Please note that all values here are machine-learned estimates of the indicated method's results, not actual calculations or measurements. Some random noise has been added.

As for interstitial Cu next to interstitial Cu in diamond-cubic Ge (Fd-3m), the binding energy Eb (energy cost of separating the pair) for neutral defects with estimated HSE06 comes out at 0.3 eV.
The estimated HSE06 total binding energy for a dopant-vacancy complex of composition N2SV in Si (silicon) (remark: all defects neutral) is 7.7 eV.
Estimated HSE06 binding energy of the added interstitial for one Hf atom in an interstitial position attached to a dopant-vacancy complex of composition Be3V in diamond cubic Si (Fd-3m) (remark: all defects neutral): about 2.9 eV.
Estimated binding energy (neutral defects, energy released on pairing) for the molybdenum–aluminum complex (Mo(i)–Al(Si)) in diamond cubic elemental silicon (estimated HSE06): 1.4 eV.
With estimated HSE06, the binding energy E_b (positive = bound) for neutral defects for the yttrium–nickel complex (Y_{Ge}–Ni_{i}) in Ge is 2.8 eV.
Within the estimated HSE06 approximation, the interstitial trapping energy (energy before capture minus energy after, neutral charge states throughout) for the defect in Ge made by adding Zn at an interstitial site to the dopant-decorated vacancy InV takes the value 3.5 eV.
Within estimated HSE06, the binding energy of the added interstitial for the defect in diamond cubic Si (Fd-3m) made by adding an interstitial Cu atom to a complex of one vacancy and four C on adjoining lattice sites (remark: all defects neutral) comes to 2.6 eV.
Here the binding energy (neutral pair from neutral constituents, positive = bound) for Be on Ge's site next to interstitial Ni in zinc-blende SiGe (F-43m, an ordered alloy) is given by estimated HSE06 as 1.96 eV.
In estimated HSE06, the binding energy (positive if they attract) (between neutral defects) associated with Ba on Si's site next to interstitial Zn in zinc-blende SiGe (F-43m, an ordered alloy) is 2.76 eV.
For the Cu-Sc pair (Cu(i)–Sc(i)) in zinc blende SiGe (an ordered alloy), we find the estimated HSE06 pairing energy (> 0 is attractive) for neutral pair from neutral constituents to be 1.1 eV.
Estimated HSE06 predicts the binding energy (positive if they attract) (between neutral defects) for Cr on Si's site next to W on Si's site in diamond cubic Si (Fd-3m) to be 1.6 eV.
The binding energy (positive if they attract) (between neutral defects) that estimated HSE06 assigns to the V_Ge–Li_Ge pair in zinc-blende Si0.5Ge0.5 (F-43m, an ordered alloy) is about 2.57 eV.
The interstitial trapping energy (energy before capture minus energy after, neutral charge states throughout) that estimated HSE06 assigns to an interstitial Au atom attached to a vacancy with two P on neighbouring lattice sites in α-germanium is 4.30 eV.
The estimated HSE06 result for the pairing energy (positive means attraction) for neutral defects of the tungsten–nitrogen complex (Wᵢ–N_Ge) in Ge is 3.07 eV.
In the case of a single Li interstitial bound to a single Be4V defect in diamond-cubic Ge (Fd-3m), the attachment energy (one extra neutral interstitial joining a neutral cluster, positive if bound) from estimated HSE06 is 1.6 eV.
The table lists the estimated HSE06 binding energy (positive if they attract) (between neutral defects) for the B–Te complex (B<sub>i</sub>–Te<sub>Si</sub>) in silicon as about 1.1 eV.
Estimated HSE06 complex binding energy for neutral defects (positive if bound) for Cd on Si's site next to interstitial Cr in diamond cubic Si (Fd-3m): 1.9 eV.
